AcAsMg5O14Ta2Zn (#2)
functional: ML-r²SCAN
predicted VBM–CBM gap: 3.36 eV